Estimated by a model fitted to DFT

| formula | theory | remark | ideal work of separation [J m-2] |
|---|---|---|---|
| AuZn (110)/Sc2S3 (001) junction | ML-r2SCAN+rVV10 | this method failed a lab check: work of separation | 0.95 |
| CuAu3 (111)/BiGaO3 (010) junction | ML-r2SCAN+rVV10 | this method failed a lab check: work of separation | 0.54 |
| P-3m1 Sb2Te(0001) on P-3m1 La2O3(01-11) | ML-r2SCAN+rVV10 | this method failed a lab check: work of separation | 0.37 |
| Im-3m Na(100) on P6222 NbGe2(0001) | ML-r2SCAN+rVV10 | - | 1.03 |
| Bi2GeO5 (100)/HfS3 (001) junction | ML-r2SCAN+rVV10 | - | 0.26 |
| Pt (100)/V3Si (111) junction | ML-r2SCAN+rVV10 | - | 5.6 |
| Rb2S (111)/MgB9N (0001) junction | ML-r2SCAN+rVV10 | - | 0.91 |
| bcc W (110)/RuAs2 (010) junction | ML-r2SCAN+rVV10 | this method failed a lab check: work of separation | 3.77 |
| Co2FeAl (110)/BaTe2 (112) junction | ML-r2SCAN+rVV10 | this method failed a lab check: work of separation | 1.74 |
| C2/m CoGe(100) on Pm-3m HoHg(100) | ML-r2SCAN+rVV10 | - | 3.44 |
| Pm-3m Ti3AlC(111) on Pm-3m Mg3NF3(100) | ML-r2SCAN+rVV10 | this method failed a lab check: work of separation | 1.29 |
| Ir (110)/NbAs (001) junction | ML-r2SCAN+rVV10 | - | 5.57 |
| FeRh (100)/TlF (001) junction | ML-r2SCAN+rVV10 | this method failed a lab check: work of separation | 1.32 |
| P-3m1 Nd2O2Se(01-11) on R-3m RbDyS2(10-11) | ML-r2SCAN+rVV10 | - | 0.88 |
| BaMoO3 (100)/Sr3Ti2O7 (001) junction | ML-r2SCAN+rVV10 | this method failed a lab check: work of separation | 2.88 |
| Nb2GaC (0001)/Li3P (0001) junction | ML-r2SCAN+rVV10 | this method failed a lab check: work of separation | 1.64 |
| Fd-3m MgCu2(100) on Cmcm CaSO4(010) | ML-r2SCAN+rVV10 | this method failed a lab check: work of separation | 0.7 |
| InAs (110)/cubic ZrO2 (110) junction | ML-r2SCAN+rVV10 | - | 0.84 |
| Cmcm NiB(111) on Cmcm BaCu4S3(010) | ML-r2SCAN+rVV10 | this method failed a lab check: work of separation | 0.64 |
| Pm-3m PrB6(111) on Fm-3m Co(111) | ML-r2SCAN+rVV10 | - | 2.97 |
| PtSe2 (0001)/SrCaGe (101) junction | ML-r2SCAN+rVV10 | this method failed a lab check: work of separation | 1.07 |
| Cu3TaSe4 (110)/TiO2 (112) (I41/amd) junction | ML-r2SCAN+rVV10 | - | 0.39 |
| R-3m Y2C(0001) on P63/mmc Ti2InN(10-10) | ML-r2SCAN+rVV10 | - | 1.36 |
| BaWO4 (001)/NdOBr (001) junction | ML-r2SCAN+rVV10 | - | 0.55 |